Estimates from a network trained on simulations for known or invented materials (not first-principles results):

When Sr2VO3(AsO4) in No. 8 (evaluated at temperature T = 300 K) is calculated with ML-r²SCAN, the tunnelling percent of conductivity is 16.8.

We ran ML-r²SCAN on NaAl(NO4)F in No. 15 (evaluated at temperature T = 300 K) and found that its tunnelling percent of conductivity is 13.9.

When YBiO3 in No. 148 (evaluated at temperature T = 300 K) is calculated with ML-r²SCAN, the tunnelling percent of conductivity is 12.5.

When W3ZrSe8 in No. 15 (evaluated at temperature T = 300 K) is calculated with ML-r²SCAN+rVV10, the tunnelling percent of conductivity is 0.7.

We ran ML-r²SCAN on Ru2ZrGe in No. 225 (evaluated at temperature T = 300 K) and found that its tunnelling percent of conductivity is 0.7.

When BaGe(PO4)2 in No. 12 (evaluated at temperature T = 300 K) is calculated with ML-r²SCAN, the tunnelling percent of conductivity is 7.7.

When BP in F-43m (at 300 K) is calculated with ML-r²SCAN, the tunnelling percent of conductivity is 0.0.

We ran ML-r²SCAN on Cs4Li2MgHfAs4 in No. 121 (evaluated at temperature T = 300 K) and found that its tunnelling percent of conductivity is 8.7.

We ran ML-r²SCAN on lithium gadolinium tungstate in No. 15 (evaluated at temperature T = 300 K) and found that its tunnelling percent of conductivity is 18.5.

We ran ML-r²SCAN+rVV10 on Sr2Mg2P3 in C2/m (at 300 K) and found that its tunnelling percent of conductivity is 4.8.

We ran ML-r²SCAN on AgZrTeO6 in No. 15 (evaluated at temperature T = 300 K) and found that its tunnelling percent of conductivity is 5.9.

When Ge2N in No. 1 (evaluated at temperature T = 300 K) is calculated with ML-r²SCAN, the tunnelling percent of conductivity is 0.4.

We ran ML-r²SCAN+rVV10 on NH4ScAs2O7 in No. 14 (evaluated at temperature T = 300 K) and found that its tunnelling percent of conductivity is 31.1.

When Sc7BN4O6 in No. 111 (evaluated at temperature T = 300 K) is calculated with ML-r²SCAN, the tunnelling percent of conductivity is 7.0.

When Sr3Al(BO3)3 in No. 148 (evaluated at temperature T = 300 K) is calculated with ML-r²SCAN, the tunnelling percent of conductivity is 11.7.

When Rb2ZrSe3 in Cmcm (at 300 K) is calculated with ML-r²SCAN+rVV10, the tunnelling percent of conductivity is 23.3.

When NaTl3Zn2F8 in No. 2 (evaluated at temperature T = 300 K) is calculated with ML-r²SCAN, the tunnelling percent of conductivity is 46.3.

We ran ML-r²SCAN on Sr2WO5 in No. 62 (evaluated at temperature T = 300 K) and found that its tunnelling percent of conductivity is 19.9.

We ran ML-r²SCAN on HgSnAs2 in No. 122 (evaluated at temperature T = 300 K) and found that its tunnelling percent of conductivity is 7.8.

When AlMoAsO6 in P-31c (at 300 K) is calculated with ML-r²SCAN+U, the tunnelling percent of conductivity is 4.5.

When Rb3Ca3Y2SbP4 in No. 15 (evaluated at temperature T = 300 K) is calculated with ML-r²SCAN+rVV10, the tunnelling percent of conductivity is 13.4.

When barium oxide in No. 225 (evaluated at temperature T = 300 K) is calculated with ML-r²SCAN, the tunnelling percent of conductivity is 6.8.

When Ba2Pb3S8 in No. 12 (evaluated at temperature T = 300 K) is calculated with ML-r²SCAN+rVV10, the tunnelling percent of conductivity is 11.7.

We ran ML-r²SCAN on La2FeSbO7 in Imma (at 300 K) and found that its tunnelling percent of conductivity is 19.1.

When Pb3Nb4O13 in No. 160 (evaluated at temperature T = 300 K) is calculated with ML-r²SCAN, the tunnelling percent of conductivity is 57.0.

We ran ML-r²SCAN+rVV10 on BeMgSn2P4 in I-4 (at 300 K) and found that its tunnelling percent of conductivity is 0.0.

When Sc3MoO6 in No. 148 (evaluated at temperature T = 300 K) is calculated with ML-r²SCAN+U, the tunnelling percent of conductivity is 4.7.

When bismuth chloride oxide in No. 59 (evaluated at temperature T = 300 K) is calculated with ML-r²SCAN+U+rVV10, the tunnelling percent of conductivity is 4.6.

We ran ML-r²SCAN+U on Sr3Pd2SnO9 in No. 164 (evaluated at temperature T = 300 K) and found that its tunnelling percent of conductivity is 19.1.

When MnCo2TeO6 in No. 14 (evaluated at temperature T = 300 K) is calculated with ML-r²SCAN+U, the tunnelling percent of conductivity is 14.6.

When NaZnP in F-43m (at 300 K) is calculated with ML-r²SCAN, the tunnelling percent of conductivity is 4.5.

When Ca2GaSbO6 in P21/c (at 300 K) is calculated with ML-r²SCAN+U, the tunnelling percent of conductivity is 9.2.